These calculated values have been blurred a little, so none is exact.

Result for interstitial H next to interstitial O in β-Si3N4 (P63/m) (remark: the host may rearrange around H_i–O_i(-1); the host may rearrange around O_i(-2)), approximate PBE0 level, pair binding energy (> 0 is attractive) for Hᵢ (q = +1) + Oᵢ (q = -2) → (Hᵢ–Oᵢ) (q = -1): about 2.7 eV.
Property: pair binding energy (> 0 is attractive) for Fermi level at the conduction band minimum; system: a germanium dopant on a lanthanum site paired with a germanium dopant on a lanthanum site in hexagonal La₂O₃ (remark: some electrons of Ge_La–Ge_La(-4) may be the host's own; Ge_La–Ge_La(-4) may not be converged; the host may rearrange around Ge_La–Ge_La(-4)); approximate DFT-HSE06 value: -1.76 eV.
For an oxygen monovacancy paired with interstitial hydrogen in monoclinic Ga₂O₃, the pair binding energy (> 0 is attractive) for V_O (q = +2) + Hᵢ (q = +1) → (V_O–Hᵢ) (q = +3) expected from approximate DFT-HSE06 is -0.95 eV.
The approximate DFT-HSE06 pair binding energy (> 0 is attractive) for Fermi level in the middle of the gap for a carbon dopant on an aluminum site paired with a carbon dopant on an aluminum site in alpha-Al₂O₃ (R-3c) (remark: the host may rearrange around C_Al–C_Al(0); C_Al–C_Al(0) may not be converged) is about 3.99 eV.
In the approximate PBE0 description of N on O's site next to W on Hf's site in HfZrO4 (Pc, an ordered alloy) (remark: a level of N_O–W_Hf may be missing), the pair binding energy (> 0 is attractive) for N_O (q = -1) + W_Hf (q = 0) → (N_O–W_Hf) (q = -1) is 0.6 eV.
The approximate DFT-HSE06 value of the pair binding energy (> 0 is attractive) for Fermi level at the conduction band minimum for Be on Ga's site next to Zr on Ga's site in β-Ga2O3 (C2/m) is about 0.37 eV.
As for a hafnium dopant on an indium site paired with interstitial hydrogen in InGaZnO₄ (P2/m, compositionally ordered alloy), the pair binding energy (> 0 is attractive) for Fermi level at the conduction band minimum with approximate DFT-HSE06 comes out at -0.1 eV.
The approximate DFT-HSE06 prediction for the pair binding energy (> 0 is attractive) for As_Te (q = +1) + As_Te (q = +1) → (As_Te–As_Te) (q = +2) of an arsenic dopant on a tellurium site paired with an arsenic dopant on a tellurium site in CdTe (remark: the host may rearrange around As_Te(+1)) is about 0.8 eV.
We report the approximate DFT-r2SCAN pair binding energy (> 0 is attractive) for Ba_Hf (q = 0) + Sc_Hf (q = -1) → (Ba_Hf–Sc_Hf) (q = -1) for Ba on Hf's site next to Sc on Hf's site in monoclinic HfO2 (P21/c) (remark: the host may rearrange around Ba_Hf–Sc_Hf(-1); the host may rearrange around Ba_Hf(0)) as about 0.76 eV.
For reference, the approximate DFT-HSE06 pair binding energy (> 0 is attractive) for Fermi level in the middle of the gap for an aluminum dopant on a hafnium site paired with a silicon dopant on a hafnium site in baddeleyite-type HfO₂ is about 0.81 eV.
Q: What is the approximate PBE0 pair binding energy (> 0 is attractive) for Hf_Zr (q = 0) + Y_Zr (q = +1) → (Hf_Zr–Y_Zr) (q = +1) for a hafnium dopant on a zirconium site paired with an yttrium dopant on a zirconium site in monoclinic ZrO₂ (remark: the host may rearrange around Y_Zr(+1))? A: about 0.28 eV.
In the case of a nitrogen dopant on an oxygen site paired with a sulfur dopant on an oxygen site in ZnO (remark: N_O–S_O can rearrange into a lower defect; the host may rearrange around N_O(+3)), the pair binding energy (> 0 is attractive) for N_O (q = +3) + S_O (q = 0) → (N_O–S_O) (q = +3) from approximate DFT-HSE06 is about 1.10 eV.
Next is a nitrogen dopant on an oxygen site paired with a silicon dopant on a hafnium site in baddeleyite-type HfO₂ (remark: some electrons of N_O–Si_Hf(-3) may be the host's own; some electrons of Si_Hf(-2) may be the host's own), where approximate DFT-r2SCAN puts the pair binding energy (> 0 is attractive) for N_O (q = -1) + Si_Hf (q = -2) → (N_O–Si_Hf) (q = -3) at -1.02 eV.
Estimated pair binding energy (> 0 is attractive) for B_Si (q = +1) + C_N (q = +1) → (B_Si–C_N) (q = +2) for a boron dopant on a silicon site paired with a carbon dopant on a nitrogen site in sinoite (Si₂N₂O) (remark: B_Si–C_N(+2) has rearranged away from the named sites; the host may rearrange around B_Si–C_N(+2); B_Si–C_N can rearrange into a lower defect) (approximate PBE0): about 2.37 eV.
The approximate DFT-HSE06 prediction for the pair binding energy (> 0 is attractive) for S_O (q = 0) + Oᵢ (q = 0) → (S_O–Oᵢ) (q = 0) of a sulfur dopant on an oxygen site paired with an oxygen interstitial in beta-Ga₂O₃ is about 1.6 eV.
Turning to a beryllium dopant on a gallium site paired with a selenium dopant on an arsenic site in GaAs, the approximate DFT-r2SCAN pair binding energy (> 0 is attractive) for Be_Ga (q = -1) + Se_As (q = +1) → (Be_Ga–Se_As) (q = 0) amounts to 0.33 eV.
